{"formula": "Ba2La4Ti5O18", "sg": "R3m, no. 160", "xc": "ML-DFT (r2SCAN)", "static dielectric constant": 88}
{"formula": "amorphous Hf40Ta25Si20Al15 oxide", "xc": "ML-r2SCAN+rVV10", "remark": "a learned potential made the glass", "formation energy per atom [eV atom⁻¹]": -3.29}
{"formula": "YCrTc", "sg": "Imma, no. 74", "xc": "ML-DFT (r2SCAN)", "plasma frequency ωp [eV]": 3.01}
{"formula": "Nb5Cu6Ge", "sg": "Immm", "xc": "ML-DFT (r2SCAN)", "estimated energy band gap [eV]": 0.00}
{"formula": "CaSe", "sg": "P63mc, no. 186", "case": "interstitial Ga (Ga_i), in the growth environment that most promotes this defect", "xc": "ML-r2SCAN+rVV10 with HSE06 band edges", "remark": "further charges may be stable", "defect formation energy E^f for a mid-gap Fermi level [eV]": 1.94}
{"formula": "CoMn/a-HfO2 gate stack", "xc": "ML-DFT (r2SCAN)", "remark": "a learned potential made the glass", "unrelaxed work of adhesion [J m-2]": 2.35}
{"formula": "Pnnm RuSb2(101) on F-43m BN(110)", "xc": "ML-r2SCAN+rVV10", "remark": "this method failed a lab check", "ideal work of separation (W_sep) [J m-2]": 0.74}
{"formula": "FeGeSi30", "sg": "P1", "case": "interstitial H", "xc": "an ML model of the study of a defect (r2SCAN, against HSE06's band edges)", "remark": "further charges may be stable", "energy of formation of the defect with the Fermi energy at the gap centre, in the growth limit that favours it [eV]": 1.11}
{"formula": "amorphous Sr0.8Si0.2O1.2 on Ga2AsP", "xc": "ML-r2SCAN with hybrid band edges", "remark": "a learned potential made the glass; this method failed a lab check", "conduction band offset (insulator relative to the semiconductor) [eV]": 1.30}
{"formula": "ZrN (100) deposited on HfH2 (101), coincidence cell 2", "xc": "ML-r2SCAN+rVV10", "remark": "this method failed a lab check", "ideal work of separation (W_sep) [J m-2]": 2.09}
{"formula": "Zn3MoN4", "sg": "Pmn21", "case": "(100) surface", "xc": "an ML model of the study of adsorption in HSE06 (starting from r2SCAN's structures)", "E_ads(H) from HSE06 [eV]": 0.04}
{"formula": "W", "case": "dilute Y impurity", "xc": "ML-DFT (r2SCAN)", "heat of solution with respect to the pure elemental solute [eV]": 2.49}
{"formula": "BaBe7H14Cl2(100) surface", "sg": "P42/mnm, no. 136", "case": "from the bulk band edges", "xc": "ML-hybrid DFT (HSE06)", "ionisation energy [eV]": 7.71}
{"formula": "CsLi3Si3Te4Se6", "sg": "R-3m, no. 166", "case": "Si-site vacancy (V_Si), in the growth environment that most promotes this defect", "xc": "ML-r2SCAN+rVV10 with HSE06 band edges", "remark": "further charges may be stable", "defect formation energy E^f for a mid-gap Fermi level [eV]": 1.55}
{"formula": "Bi4Si3O12", "sg": "I-43d", "xc": "ML-hybrid DFT (HSE06)", "high-frequency dielectric constant ε∞": 3.73}
{"formula": "Li2ZrF6 (10-10) grown on PrScO3 (101)", "xc": "ML-r2SCAN+rVV10 with HSE06 band edges", "remark": "4f levels left out", "valence band offset (film relative to the substrate) [eV]": -4.22}
{"formula": "FeRhO2(OH)2", "sg": "R3m, no. 160", "xc": "ML-r2SCAN+rVV10", "hole mass [m0]": 2.88}
{"formula": "CdMgTe", "sg": "P213, no. 198", "case": "temperature: 300", "xc": "ML-r2SCAN+rVV10", "lattice contribution to the thermal conductivity at 300 K (directional average, single isotope per element, r2SCAN + BTE) [W/mK]": 1.17}
{"formula": "interface of HgZnSe (Hg content 50%) with AlGaAs (Al content 68.75%) (substrate: GaAs(001))", "xc": "ML-HSE06+SOC", "remark": "this method failed a lab check", "valence band offset (first layer relative to the second layer) [eV]": -0.04}
{"formula": "Pd3Zn23", "sg": "R3m", "xc": "ML-DFT (r2SCAN)", "ΔEf [eV atom⁻¹]": -0.18}
{"formula": "CuZnIrO4", "sg": "Imma, no. 74", "xc": "ML-hybrid DFT (HSE06)", "estimated energy band gap [eV]": 0.94}
{"formula": "SmPO4", "sg": "C2/c", "xc": "ML-DFT (r2SCAN)", "static dielectric constant": 10.7}
{"formula": "YGa2/c-BN (001) stack", "xc": "ML-DFT (r2SCAN)", "interfacial energy σ [J m-2]": 3.54}
{"formula": "Al0.1875Ga0.8125As0.9375Sb0.0625/In0.0625Al0.3125Ga0.625As on GaAs0.25P0.75(001)", "xc": "ML-HSE06+SOC", "remark": "this method failed a lab check", "valence band offset (first layer relative to the second layer) [eV]": 0.17}
{"formula": "PuTiF6", "sg": "P-1, no. 2", "xc": "ML-r2SCAN+U and HSE06", "high-frequency dielectric constant ε∞": 2.55}
{"formula": "La3Sn7/GaP (110) stack", "xc": "ML-DFT (r2SCAN)", "interfacial energy σ [J m-2]": 0.30}
{"formula": "Cu (001) on a B-ended HfB2 (0001) (aluminium diboride structure) substrate", "xc": "ML-r2SCAN+rVV10", "remark": "this method failed a lab check", "separation work [J m-2]": 4.21}
{"formula": "TiNb2Ir9", "sg": "P4/mmm, no. 123", "xc": "ML-DFT (r2SCAN)", "intrinsic resistivity at 300 K [uOhm cm]": 11.8}
{"formula": "Ru", "sg": "P63/mmc, no. 194", "case": "dilute Mo impurity", "xc": "ML-DFT (r2SCAN)", "heat of solution with respect to the pure elemental solute [eV]": -0.24}
{"formula": "Hf2Fe3Si(10-10) surface", "sg": "P63/mmc, no. 194", "xc": "ML-DFT (r2SCAN)", "WF [eV]": 4.03}
{"formula": "Zn14InGa3O20", "sg": "P2/m", "xc": "ML-DFT (r2SCAN)", "estimated energy band gap [eV]": 1.31}
{"formula": "Sr3Sn2Bi2Te", "sg": "I-42m, no. 121", "case": "neutral Te-site vacancy (V_Te), at the Te-rich extreme", "xc": "ML-r2SCAN+rVV10", "formation energy E_f [eV]": 3.83}